A fitted model's guesses for real and hypothetical materials.

Calculations on a (011̄2)-oriented Ag₃AuS₂ surface (R32) (from the bulk band edges) with ML-r2SCAN+rVV10 yield a VBM depth below vacuum of 5.93 eV.

With ML-r2SCAN, we obtain for amorphous Sb44In15Se41 (remark: a learned potential made the glass) a zero-frequency dielectric constant of 35.9.

Calculations on Bi₃Ga₄O₉SSn₄ (P4/mmm) with ML-HSE06 yield an estimated VBM–CBM gap of 0.00 eV.

With ML-r2SCAN with HSE06 band edges, we obtain for PtIn₂ on an InAlAs₂(001) substrate (remark: this method failed a lab check) a Schottky barrier height for electrons of 0.67 eV.

Calculations on P-4m2 CdZnTe2(100) [zincblende (110)] on F-43m HoAuSn(110) with ML-r2SCAN+rVV10 with HSE06 band edges (remark: 4f levels left out) yield a ΔE_v (CdZnTe₂ relative to HoAuSn) of -1.31 eV.

With an ML model of the study of a defect (r2SCAN, against HSE06's band edges), we obtain for Hᵢ in LiScSe₂ (R3̄m) (remark: further charges may be stable) a ΔH_f of the defect at E_F = E_VBM + E_g/2 in its most favorable growth limit of 1.83 eV.

Calculations on Si10S17F6 (C2) with ML-r2SCAN+rVV10 yield an E_f of -1.38 eV/atom.

Calculations on FLaO₃Se (P2₁/m) with ML-r2SCAN yield a hole effective mass of 2.92 m_0.

Calculations on a (210)-oriented B₄Rh₄Sr surface (Cmmm) with ML-r2SCAN yield a γ_surf of 1.61 J m⁻².

With ML-r2SCAN, we obtain for V_Si× in IrMg₂Si (F4̄3m) (Si-rich limit) a formation energy E_f of 0.60 eV.

With ML-r2SCAN, we obtain for Ga₆P₃SSn₂ (C2/m) an estimated VBM–CBM gap of 0.00 eV.

Calculations on Co₂Pt₃RuSc₃ (P3̄1m) with ML-r2SCAN yield an E_f of -0.74 eV/atom.

Calculations on the interface between Ni(111) and FeSi-structured CoSi(110) with ML-r2SCAN+rVV10 (remark: this method failed a lab check) yield an ideal work of separation (W_sep) of 3.91 J m⁻².

With ML-r2SCAN+rVV10, we obtain for CeCl₄H₂Y (P6̄m2) an electron band mass of 34 m_0.

Calculations on Cu₉RhY₅ (Cm) with ML-PBEsol yield a bulk resistivity at room temperature of 40.1 micro-ohm cm.

Calculations on S_O in yttrium molybdate (Pba2) (growth conditions giving the lowest defect formation energy) with ML-r2SCAN with HSE06 band edges (remark: further charges may be stable) yield a formation energy for E_F in the middle of the band gap of 1.58 eV.

Calculations on a (112̄2)-oriented BBiGeO₅ surface (P3₁) (from the bulk band edges) with ML-r2SCAN+rVV10 yield a VBM depth below vacuum of 7.32 eV.

With ML-r2SCAN, we obtain for amorphous Si83Mg17 oxide (remark: a learned potential made the glass) an energy of formation (E_form) of -2.91 eV/atom.

Calculations on Ge₅Ti₆ (Ibam) with ML-r2SCAN yield a Drude plasma frequency of 2.06 eV.

With ML-r2SCAN, we obtain for NaNbTe₂ (P6₃/mmc) a high-frequency dielectric constant ε_∞ (r2SCAN) of 13.7.

Calculations on amorphous Zr48Hf43Ta9 oxide with ML-r2SCAN+rVV10 (remark: a learned potential made the glass) yield a dens. of 7.49 g/cm3.

With ML-r2SCAN, we obtain for GeSi₇ (Fm3̄m) a shear modulus of 64 GPa.

With ML-r2SCAN, we obtain for CaHf₃ (I4/mmm) an E_f of 0.16 eV/atom.

With ML-r2SCAN+rVV10, we obtain for hexagonal NbN(101̄0) deposited on orthorhombic Cs₂S₃(010) (remark: this method failed a lab check) a separation work of 0.51 J m⁻².